| Compound | Symmetry | System | Theory | Work function [eV] |
|---|---|---|---|---|
| Pd2HfIn | I4/mmm | (213) surface | ML-DFT-r2SCAN | 4.2 |